Machine-learning estimates, not calculations

* cubic Y2O3, Al on the Y site paired with S in place of one O atom: ML-HSE06 (remark: shallow levels aren't counted) transition level below conduction band (0/-1) 0.19 eV
* ZrO2 (space group P42/nmc), vacancy-mediated molybdenum diffusion, tetragonal, on Zr's site, paired with a vacancy of Zr, charge -2: estimated HSE06 diffusion barrier 3.48 eV
* zircon-type HfSiO4, complex of W on the Si site and Y on the Si site: ML-HSE06 (remark: shallow levels aren't counted) (-2/-3) level measured from the valence band maximum 6.66 eV
* HfZrO4 (space group Pc), Si on the Zr site next to Ta substituting for Zr, an ordered alloy: ML-predicted HSE06 (remark: shallow levels aren't counted) +1/-1 charge-state transition energy above the VBM 4.88 eV
* bixbyite Sc2O3, Ca_Sc-P_O pair: estimated HSE06 (remark: shallow levels aren't counted) transition level above valence band (0/-2) 3.11 eV
* InGaZnO4 (space group P2/m), Li on Ga's site next to Nb on In's site, an ordered alloy: surrogate HSE06 binding energy in the neutral charge state 5.55 eV
* beta-Ga2O3, S occupying one O site paired with a single Cr interstitial at nearest-neighbour distance: ML-estimated HSE06 binding energy of the pair in charge state +1 0.02 eV
* polar orthorhombic HfO2, interstitial Cr in charge state +2: ML-predicted r2SCAN long-range migration barrier 2.86 eV
* zinc-blende CdTe (space group F-43m), substitutional C on the Te sublattice paired with substitutional Sn on the Cd sublattice: surrogate HSE06 binding energy in the neutral charge state 2.55 eV
* zinc-blende GaAs, S on As's site next to interstitial Cu: ML-estimated HSE06 (remark: shallow levels aren't counted) +2/0 ionization level above the VBM 0.87 eV
* rhombohedral YOF, Ru_i carrying total charge 0: ML-predicted HSE06 kinetic barrier to long-range diffusion 1.78 eV
* θ-Al2O3, Mn interstitial immediately neighbouring a single Ag atom replacing Al: ML-HSE06 (remark: shallow levels aren't counted) -1/-2 charge-state transition energy above the VBM 5.56 eV
* SiO2, S_i in the +1 charge state, α-quartz: surrogate r2SCAN migration enthalpy 0.8 eV
* Si, -1 state of interstitial Cl, diamond-cubic: surrogate r2SCAN activation energy for migration 1.21 eV
* MgO (space group Fm-3m), Ga substituting for Mg in the first coordination shell of the Ag_Mg substitutional defect: surrogate HSE06 complex binding energy for total charge -2 -0.21 eV
* GaP (space group F-43m), vacancy-mediated O diffusion, zinc-blende, on P's site, paired with a vacancy of P, charge +2: ML-r2SCAN migration barrier 2.79 eV
* zircon (ZrSiO4), complex of an extra F atom between lattice sites and the Hf_Si substitutional defect at nearest-neighbour separation: ML-HSE06 Fermi-level-dependent binding energy at the valence band's top 0.53 eV
* α-SnO (space group P4/nmm), Mo_Sn-Y_Sn pair: estimated HSE06 binding energy (positive if they attract) (Mo_Sn(+1) + Y_Sn(+1) → Mo_Sn–Y_Sn(+2)) -0.12 eV
* β-Si3N4, Lu substituting for Si in the first coordination shell of Ta at a site normally held by Si: ML-estimated HSE06 (remark: shallow levels aren't counted) -1/-2 level, VBM-referenced 5.01 eV
* hexagonal La2O3, Ti replacing a La atom paired with an extra, interstitial O atom: ML-predicted HSE06 pair binding energy for a Fermi level at mid-gap 1.09 eV
* wurtzite GaN, Ti substituting for Ga next to one C atom in place of a host Ga atom: ML-predicted HSE06 neutral binding energy 0.64 eV
* zinc-blende AlAs, Re on Al's site next to Sr on Al's site: estimated HSE06 (remark: shallow levels aren't counted) energy of the 0/-1 transition above the valence band top 1.35 eV
* bixbyite In2O3 (space group Ia-3), C on O's site next to interstitial Li: surrogate HSE06 binding energy associated with C_O(+2) + Li_i(+1) + 3 e⁻ → C_O–Li_i(0) 0.14 eV
* cubic diamond (C), Ti-on-C substitution paired with the Cl_i defect at nearest-neighbour distance: ML-estimated HSE06 binding energy of the +2 complex 1.12 eV